* RuS2 [Pbca]: ML-r2SCAN meta-GGA total (electronic + ionic) dielectric constant 18.0
* La₄Y₂O₉ [C2/m, #12]: ML-r2SCANh total (electronic + ionic) dielectric constant 18.7
* Li2Re2SiO10 [C2/m]: ML-r2SCANh total (electronic + ionic) dielectric constant 6.02
* Ra₆SrNi₂O₉ [I4mm, #107]: ML-r2SCAN+U, with PBEsol+U's ε∞ total (electronic + ionic) dielectric constant 32.6
* Ca3Al2O6 [I4/mmm]: ML-r2SCANh total (electronic + ionic) dielectric constant 15.3
* tripotassium orthovanadate [Pnma, #62]: ML-r2SCAN+U and HSE06 total (electronic + ionic) dielectric constant 7.5
* dilithium tungstate [I4₁/amd, #141]: ML-r2SCAN+U and HSE06 total (electronic + ionic) dielectric constant 8.5
* Ac₂CoRuO₆ [P2₁/c, #14]: ML-r2SCAN+U and HSE06 total (electronic + ionic) dielectric constant 21.2
* orthorhombic molybdenum(VI) fluoride: ML-r2SCAN meta-GGA total (electronic + ionic) dielectric constant 4.93
* Sc₄Ag₂PtAuO₈ [P2/m, #10]: ML-r2SCAN and HSE06 total (electronic + ionic) dielectric constant 14.1
* CaZnS₂ [Pmmn, #59]: ML-r2SCAN meta-GGA total (electronic + ionic) dielectric constant 15.8
* K3Bi5Te2Mo3W6O40 [I-4]: ML-r2SCAN meta-GGA total (electronic + ionic) dielectric constant 30.2
* dialuminum tritelluride [C2/m, #12]: ML-r2SCAN+D4 total (electronic + ionic) dielectric constant 9.1
* Ba6TeS5 [C2/m]: ML-r2SCAN and r2SCAN+rVV10 total (electronic + ionic) dielectric constant 13.3
* PbAgBr3 [Pnma]: ML-r2SCAN and r2SCAN+rVV10 total (electronic + ionic) dielectric constant 22.8
* CuScF6 [R-3]: ML-r2SCAN+U and HSE06 total (electronic + ionic) dielectric constant 8.2
* Cu₄AsInGe₂S₈ [P222, #16]: ML-r2SCAN and HSE06 total (electronic + ionic) dielectric constant 9.7
* Sr₂CrS₄ [Pnma, #62]: ML-r2SCAN+rVV10 and HSE06 total (electronic + ionic) dielectric constant 12.8
* Sr4Ca11MgO16 [I4/mmm]: ML-r2SCAN+rVV10 total (electronic + ionic) dielectric constant 18.9
* PoTeSe [P212121]: ML-r2SCANh total (electronic + ionic) dielectric constant 53.4
* La₂PdSiO₆ [P2/m, #10]: ML-r2SCAN meta-GGA total (electronic + ionic) dielectric constant 14.9
* PrAgO₂ [R3̄m, #166]: ML-r2SCAN and HSE06 total (electronic + ionic) dielectric constant 10.5
* La9AlGe3S21 [R3]: ML-r2SCANh total (electronic + ionic) dielectric constant 16.8
* Ra₆ThO₈ [Fm3̄m, #225]: ML-PBEsol+U total (electronic + ionic) dielectric constant 28.2
* TeS5 [C2]: ML-r2SCAN and r2SCAN+rVV10 total (electronic + ionic) dielectric constant 8.3
* copper(II) metavanadate [C2/m, #12]: ML-r2SCAN+U, with HSE06's ε∞ total (electronic + ionic) dielectric constant 14.3
* C₆H₆CuN₅ [Pmmn, #59]: ML-r2SCAN and r2SCAN+rVV10 total (electronic + ionic) dielectric constant 3.93
* AgBiO₂ [P2₁, #4]: ML-r2SCAN meta-GGA total (electronic + ionic) dielectric constant 18.4
* Pb₅MgTi₂Nb₂O₁₅ [Cm, #8]: ML-r2SCAN, with HSE06's ε∞ total (electronic + ionic) dielectric constant 89
* Co₅Sc₅O₁₃ [P1, #1]: ML-PBEsol+U total (electronic + ionic) dielectric constant 18.8
* Ca3Ga2P4 [Pnnm]: ML-r2SCAN and r2SCAN+rVV10 total (electronic + ionic) dielectric constant 16.2
* PrCrTeO₆ [P3̄1c, #163]: ML-PBEsol+U total (electronic + ionic) dielectric constant 14.0